intermetallic ScMgNi<sub>4</sub> (F-43m), (3 3 1) face / ML-r2SCAN meta-GGA / surface energy 2.06 J/m^2
melt-quenched amorphous B–C–H (27 at.% B, 37 at.% C and 36 at.% H, mass density 1.558 g cm⁻³) / ML-r2SCAN+rVV10 (remark: a learned potential made the glass) / Young modulus 85 GPa
Ba2(SO4)2·H2O (P31) / ML-r2SCAN meta-GGA / r2SCAN high-frequency relative permittivity 2.54
melt-quenched amorphous Ge<sub>18</sub>Se<sub>14</sub>Te<sub>68</sub> / ML-r2SCAN meta-GGA (remark: a learned potential made the glass) / DC dielectric constant 24.7
TmMg(110) [Pm-3m]/La<sub>2</sub>Zr<sub>2</sub>O<sub>7</sub>(110) [Fd-3m] / ML-r2SCAN+rVV10 with HSE06 band edges (remark: this method failed a lab check; 4f levels left out) / n-type Schottky barrier height 1.19 eV
CrHfTaO6 (P42nm), (100) surface / ML-r2SCAN+U+rVV10 / surface energy 1.74 J/m^2
Cr<sub>2</sub>ScO<sub>4</sub> (chromium scandium oxide) (C2/m) / ML-r2SCAN meta-GGA / bulk modulus B 170 GPa
Cr<sub>3</sub>SeF<sub>2</sub> (Immm), (1 1 4) face / ML-r2SCAN+rVV10 / surface energy 0.55 J/m^2
ML WSSe (S side down) supported on Os(0001) / ML-r2SCAN+rVV10 / unrelaxed work of separation W<sub>sep</sub> 1.36 J/m^2
ScAm2TaO7 (Imma), (011) surface / ML-r2SCAN+U / surface energy 1.21 J/m^2
melt-quenched amorphous S<sub>71</sub>Si<sub>29</sub> / ML-r2SCAN+D3 (remark: a learned potential made the glass) / ΔE<sub>f</sub> -0.58 eV/atom
PtTi2Se6 (C2/m) / ML-r2SCAN+rVV10 / bulk modulus B 36.8 GPa
Ga<sub>8</sub>NSe<sub>3</sub>S<sub>3</sub> (R-3m) / ML-r2SCAN+rVV10 / E<sub>form</sub> -0.55 eV/atom
Pd<sub>2</sub>B(101) [Pnnm]/ZrSiO<sub>4</sub>(110) [I4<sub>1</sub>/amd] / ML-r2SCAN+rVV10 with HSE06 band edges (remark: this method failed a lab check) / n-type Schottky barrier height 2.02 eV
Ru (ruthenium) (P6<sub>3</sub>/mmc), single tantalum impurity atom / ML-r2SCAN meta-GGA / solution energy E<sub>sol</sub> (elemental solute reference) -0.71 eV
Mn2Zn3 (P4132), neutral Mn vacancy, Mn-rich / ML-r2SCAN meta-GGA / formation enthalpy 0.82 eV
Mg<sub>2</sub>Be<sub>2</sub>Rh<sub>3</sub>F<sub>17</sub> (magnesium beryllium rhodium fluoride) (Pnnm), (1 0 0) face / ML-r2SCAN meta-GGA / surface energy 0.72 J/m^2
AgNSr4 (Cmcm) / ML-r2SCAN+rVV10 / bare plasma frequency ω<sub>pl</sub> 2.21 eV
interface of In<sub>0.25</sub>Al<sub>0.3125</sub>Ga<sub>0.4375</sub>As with InAlP (In fraction 0.8125), coherently strained to (001)-oriented GaAs / ML-HSE06+SOC (remark: this method failed a lab check) / valence band offset E<sub>v</sub>(first layer) − E<sub>v</sub>(second layer) 0.41 eV
intermetallic Yb<sub>6</sub>SnPd<sub>6</sub>Au<sub>6</sub> (R-3) / ML-r2SCAN meta-GGA / E<sub>form</sub> -0.82 eV/atom
La<sub>3</sub>Rh<sub>4</sub>As<sub>2</sub>Sb<sub>2</sub> (P-3m1) / ML-r2SCAN meta-GGA / predicted E<sub>g</sub> 0.00 eV
Na<sub>2</sub>PtSe<sub>2</sub> (sodium platinum selenide) (Cmc2<sub>1</sub>), Cl substitutional on Se (Cl<sub>Se</sub>) / ML-HSE06 hybrid DFT (remark: further charges may be stable) / E(+1/0) - E<sub>VBM</sub> 1.13 eV
Y<sub>2</sub>CuInS<sub>4</sub> (yttrium copper indium sulfide) (Cmcm) / ML-r2SCAN meta-GGA / isotopically pure average lattice thermal conductivity at room temperature (r2SCAN, BTE) 1.18 W m⁻¹ K⁻¹
Sr<sub>2</sub>NiPt<sub>3</sub>Si<sub>4</sub> (strontium nickel platinum silicide) (P6<sub>3</sub>/mmc) / ML-r2SCAN meta-GGA / predicted E<sub>g</sub> 0.00 eV
melt-quenched amorphous Mg<sub>0.59</sub>Ge<sub>0.23</sub>Sc<sub>0.18</sub>O<sub>1.32</sub> / ML-r2SCAN meta-GGA (remark: a learned potential made the glass) / predicted band gap E<sub>g</sub> including band-tail states 3.68 eV
two-layer ZrSeTe / ML-r2SCAN+rVV10 (remark: this method failed a lab check) / ideal work of separation 0.300 J/m^2
Li<sub>2</sub>CaYPd<sub>2</sub>PbBi (P-4m2), (1 1 2) face / ML-r2SCAN+rVV10 / surface energy 1.00 J/m^2
intermetallic Ce<sub>2</sub>Pd<sub>2</sub>Cd (Fmm2) / ML-r2SCAN, quasi-harmonic to first order / r²SCAN orientation-averaged coefficient of linear thermal expansion at room temperature 13.6 ppm/°C
amorphous SiO2/HfO2 with an oxide layer of P, at 10.9×10¹⁴ cations/cm² / ML-r2SCAN meta-GGA (remark: a learned potential made the glass; this method failed a lab check; the HfO2 is largely crystalline) / threshold voltage shift -0.478 V
B<sub>3</sub>O<sub>3</sub>F<sub>3</sub> (R-3c) / ML-r2SCAN meta-GGA / ε<sub>inf</sub> 2.00
KTaO3/BaZr0.25Ti0.75O3 on SrTiO3(001) / an ML model of a dielectric-dependent hybrid+SOC (remark: this method failed a lab check) / valence band offset E<sub>v</sub>(first layer) − E<sub>v</sub>(second layer) -0.26 eV
La5GeTe4 (I4/m) / ML-r2SCAN+rVV10 / E<sub>form</sub> -1.74 eV/atom